Approximate values: calculated results with some random noise added.

When N replacing As at the interface between In0.25Ga0.75As and the GaAs(001) substrate (areal density 1.56 × 10¹⁴ cm⁻²) is treated with approximate r2SCAN, the segregation energy (from the interior of In0.25Ga0.75As) is about 0.0 eV.
With exchange and correlation described by approximate r2SCAN, the upper bound on the migration barrier (within the (0 1 0) plane) for He interstitial migration in polar orthorhombic HfO2 (neutral) is about 1.5 eV.
For a Σ9(221) grain boundary in Mo with S at interstitial site 2, we find the approximate r2SCAN segregation energy per defect to be -2.95 eV.
Applied to an Er3Si5/Si(111) Schottky contact, with interfacial W (remark: this method failed its lab check; 4f levels left out), approximate r2SCAN with HSE06 band edges gives the hole barrier as 0.66 eV.
For K_{i}–Zr_{Si} in alpha-quartz SiO2, the binding energy (positive if they attract) (between neutral defects) expected from approximate HSE06 is about 1.27 eV.
Here the migration barrier (along [0 1 0]) for Hf interstitial migration in ordered crystalline ZnGaInO4 (+4 charge state) (remark: In r2SCAN a form with the displaced host atom further from the guest, or the host further rearranged, lies up to 0.9 eV below the lowest compact form) is given by approximate HSE06 as 1.41 eV.
For the binding energy (positive if they attract) (between neutral defects) for C on S's site next to Ti on Mo's site in 2H-MoS2 (P63/mmc), the approximate HSE06 value is 0.55 eV.
What does approximate HSE06 give for the energy relative to the main interface site (in place of As, in the first atomic layer of In0.25Ga0.75As) of O replacing As at the interface between In0.25Ga0.75As and the GaAs(001) substrate (areal density 1.56 × 10¹⁴ cm⁻²)? -0.05 eV.
